Surrogate-model predictions

crystal & method & remark & work of separation [J/m²] \\
\hline
I41/amd LuPO4(100) on P63/mmc YCuO2(10-10) & ML-estimated r2SCAN+rVV10 & - & 0.7 \\
Fd-3m LaMg2(100) on Pm-3m FeCo(110) & ML-estimated r2SCAN+rVV10 & - & 2.8 \\
Im-3m W (100) deposited on P6/mmm NbAu$_2$ (10-11) & ML-estimated r2SCAN+rVV10 & - & 4.2 \\
Im-3m Nb (111) deposited on Pa-3 CuS$_2$ (100) & ML-estimated r2SCAN+rVV10 & - & 5.1 \\
I4$_1$md NbAs (001) deposited on P4$_2$/mnm TaO$_2$ (100) & ML-estimated r2SCAN+rVV10 & - & 2.7 \\
Pm-3m Ti3InN(100) on Pm-3m RbAu(110) & ML-estimated r2SCAN+rVV10 & this method failed a lab check: work of separation & 1.2 \\
F-43m BN(111)B on R-3 ZnTiO3(0001) & ML-estimated r2SCAN+rVV10 & - & 3 \\
Pm-3n Mo$_3$Ga (100) deposited on P6$_3$/mmc NiAs (10-10) & ML-estimated r2SCAN+rVV10 & - & 3.3 \\
Sr(001) on Ni2B(112) (CuAl2 structure) & ML-estimated r2SCAN+rVV10 & this method has passed no lab check, and failed one on pairs that react & 2.4 \\
F-43m BP (100) deposited on P-3m1 SnSe$_2$ (0001) & ML-estimated r2SCAN+rVV10 & - & 1.5 \\
Ba (110) coating on Hf-ended SrHfO$_3$ (010) & ML-estimated r2SCAN+rVV10 & this method failed a lab check: a work of adhesion's change between two substrates & 1.3 \\
P4$_2$/mnm RuO$_2$ (100) deposited on I4$_1$/amd LuVO$_4$ (100) & ML-estimated r2SCAN+rVV10 & this method failed a lab check: work of separation & 0.7 \\